Surrogate-model predictions

formula  system  method  remark  result
silicon  In_Si-V_Si pair with charge -2  surrogate HSE06  -  migration enthalpy 2.19 eV
bulk 2H-WSe2  nearest-neighbor pair of interstitial carbon and tantalum in place of one tungsten atom  surrogate HSE06  -  charge-conserving binding energy for Ta_W(-1) + C_i(0) → Ta_W–C_i(-1) 0.29 eV
bixbyite Y2O3  Be atom occupying an Y site paired with Se on the O site  surrogate HSE06  -  energy released by the reaction Be_Y(+2) + Se_O(+2) → Be_Y–Se_O(+4) 2.73 eV
β-Si3N4  Ba on the Si sublattice in the first coordination shell of Se at a site normally held by N  estimated HSE06  shallow levels aren't counted  thermodynamic charge transition level (+1/0) from the valence band 1.52 eV